Machine-learning estimates, not calculations

| Formula | Method | Remark | Ideal work of separation [J/m^2] |
|---|---|---|---|
| NdHg(110) (Pm-3m) on top of CdSe(110) (F-43m) | ML-r²SCAN+rVV10 | this method failed a lab check: work of separation | 1.1 |
| Ru7B3(10-10) (P6_3mc) on top of NaScO2(10-14) (R-3m) | ML-r²SCAN+rVV10 | this method failed a lab check: work of separation | 1.1 |
| TiAl3(001) (I4/mmm) on top of ZnGeN2(010) (Pna2_1) | ML-r²SCAN+rVV10 | this method failed a lab check: work of separation | 3.1 |
| Pnnm CaCl2(100) on P63/mmc BN(0001) | ML-r²SCAN+rVV10 | - | 0.2 |
| PtTe2(0001) (P-3m1) on top of Sr2Si(100) (Pnma) | ML-r²SCAN+rVV10 | this method failed a lab check: work of separation | 1 |
| W5Si3(100) (I4/mcm) on top of Mo3Al2C(100) (P4_132) | ML-r²SCAN+rVV10 | - | 3.5 |
| P63/mmc La(0001) on P63/mmc ScAl3C3(0001) | ML-r²SCAN+rVV10 | this method failed a lab check: work of separation | 2.5 |
| BaMg2As2(0001) (P-3m1) on top of B(10-11) (R-3m) | ML-r²SCAN+rVV10 | - | 1.7 |
| Ti3InN(111) (Pm-3m) on top of InS(101) (Pnnm) | ML-r²SCAN+rVV10 | this method failed a lab check: work of separation | 2.7 |
| Pr(0001) (P6_3/mmc) on top of Ti(0001) (P6_3/mmc) | ML-r²SCAN+rVV10 | - | 2.7 |
| Fm-3m Co2MnGe(100) on I4/mcm Mo2B(211) | ML-r²SCAN+rVV10 | - | 4.9 |
| Pm-3m HoTl(100) on Fm-3m NbC(100) | ML-r²SCAN+rVV10 | - | 2.6 |
| TiGe2(111) (Fddd) on top of NaRhO2(10-14) (R-3m) | ML-r²SCAN+rVV10 | this method failed a lab check: work of separation | 1.6 |
| Sb2Te(0001) (P-3m1) on top of Al(100) (Fm-3m) | ML-r²SCAN+rVV10 | - | 0.7 |
| Pm-3m SrTl(111) on I4/mcm Mo5Ge3(110) | ML-r²SCAN+rVV10 | - | 2 |
| PaIr3(100) (Pm-3m) on top of PrCd(111) (Pm-3m) | ML-r²SCAN+rVV10 | - | 4.1 |
| Ir(001) on 4H-type SiC(11−20) | ML-r²SCAN+rVV10 | this method failed its lab check | 4.2 |
| P42/mnm RuO2(110) on P63/mmc Li3P(10-10) | ML-r²SCAN+rVV10 | this method failed a lab check: work of separation | 1.7 |
| Ti2N(111) (P4_2/mnm) on top of WC(10-10) (P-6m2) | ML-r²SCAN+rVV10 | - | 5.1 |
| P42/mnm RuO2(110) on Fm-3m Pt(110) | ML-r²SCAN+rVV10 | - | 2 |
| SrZn2As2(0001) (P-3m1) on top of PbS(111) (Fm-3m) | ML-r²SCAN+rVV10 | - | 0.6 |
| Ni(100) (Fm-3m) on top of Co2MnSi(110) (Fm-3m) | ML-r²SCAN+rVV10 | - | 4.4 |
| Nb3Si2(100) (P4/mbm) on top of Sr4As2O(001) (I4/mmm) | ML-r²SCAN+rVV10 | this method failed a lab check: work of separation | 1.8 |
| K(100) (Im-3m) on top of PbS(100) (Fm-3m) | ML-r²SCAN+rVV10 | this method failed a lab check: work of separation | 0.4 |